Surrogate-model predictions

estimated r2SCAN+rVV10 predicts that Fm-3m PbTe(111) on P4/nmm PrSF(001) has a W_sep of 0.3 J/m².
estimated r2SCAN+rVV10 gives a film of cubic TaN(100) on tetragonal CdSiAs2(101) (remark: this method failed a lab check: work of separation) a W_sep of 0.6 J/m².
estimated r2SCAN+rVV10 predicts that a film of hexagonal Zr5Si3(10-10) on cubic Rb2Se(110) (remark: this method failed a lab check: work of separation) has a W_sep of 1.1 J/m².
estimated r2SCAN+rVV10 predicts that a film of tetragonal W2B(101) on orthorhombic V6Si5(110) has a W_sep of 5.2 J/m².
estimated r2SCAN+rVV10 gives a film of cubic AcH2(111) on cubic BeS(111)B (remark: this method failed a lab check: work of separation) a W_sep of 1.1 J/m².
estimated r2SCAN+rVV10 gives a film of cubic RhSi(100) on tetragonal Hf3Ge2(100) a W_sep of 3.4 J/m².
estimated r2SCAN+rVV10 predicts that Cmcm ScGe2(010) on I4/mmm La2BiO2(103) has a W_sep of 1.4 J/m².
estimated r2SCAN+rVV10 predicts that a TiN(001)/MgWO4(010) stack (remark: this method failed a lab check: a work of adhesion's change between two substrates) has a W_sep of 0.8 J/m².